Approximate values: calculated results with some random noise added.

Question: For B_Ga-V_As in zinc blende gallium arsenide (F-43m) (remark: B_Ga–v_As can rearrange into a lower defect), what is the metastable transition level above valence band (+1/0) in approximate r²SCAN? Answer: 1.00 eV.
The approximate r²SCAN metastable transition level above valence band (+1/0) for Hf_Si-P_Si in low quartz (silica) is about 5.33 eV.
The metastable transition level above valence band (+2/+1) for F on N's site next to F on N's site in wurtzite GaN (P63mc), according to approximate r²SCAN, is about 1.48 eV.
The approximate r²SCAN functional places the metastable transition level above valence band (0/-1) for La_Al-H_i in corundum (alumina) at about 4.6 eV.
[approximate HSE] The metastable transition level above valence band (+1/0) for Cd_In-V_P in zinc blende indium phosphide is about 0.2 eV.
Density functional theory with approximate r²SCAN puts the metastable transition level above valence band (-2/-3) for Li_Zn-V_In in InGaZnO4 (IGZO) (P2/m, ordered alloy) (remark: Li_Zn–v_In can rearrange into a lower defect) at 0.0 eV.
Density functional theory with approximate r²SCAN puts the metastable transition level above valence band (+7/+6) for C_O-Si_Al in alpha-alumina (R-3c) (remark: the host may rearrange around C_O–Si_Al(+7); C_O–Si_Al(+7) may not be converged) at about 0.08 eV.
Approximate r²SCAN | Al_La-O_i in hexagonal lanthanum oxide (P-3m1) | metastable transition level above valence band (-1/-2) | 0.6 eV
Checked the approximate r²SCAN metastable transition level above valence band (-1/-2) for P_Te-H_i in ZnTe (zinc telluride) (F-43m) and got 1.3 eV.
As for F_O-H_i in ordered Hf0.5Zr0.5O2 (Pc, ordered alloy), the metastable transition level above valence band (0/-1) with approximate HSE comes out at about 4.79 eV.
The metastable transition level above valence band (+1/0) obtained with approximate r²SCAN for Cl_O-Ge_Zr in baddeleyite (zirconia) is 3.55 eV.
Next is B_Si-C_O in α-quartz silica, where approximate r²SCAN puts the metastable transition level above valence band (+2/+1) at about -0.15 eV.
Note on V_Ga-V_Sb in gallium antimonide-I: metastable transition level above valence band (-1/-2) with approximate r²SCAN is 0.06 eV.
Property: metastable transition level above valence band (+3/+2); system: C_O-C_O in monoclinic zirconia (P21/c) (remark: a level of C_O–C_O may be missing); approximate r²SCAN value: 0.5 eV.
The metastable transition level above valence band (0/-1) for La_Al-Si_Al in sapphire (alumina), according to approximate r²SCAN, is 5.73 eV.
System: Y_Ca in fluorite calcium fluoride (remark: the host may rearrange around Y_Ca(-1)); functional: approximate r²SCAN; metastable transition level above valence band (0/-1): about 7.07 eV.
As for Si on Hf's site next to Sr on Hf's site in HfZrO4 (Pc, an ordered alloy) (remark: the host may rearrange around Si_Hf–Sr_Hf(0)), the metastable transition level above valence band (0/-1) with approximate HSE comes out at 2.10 eV.
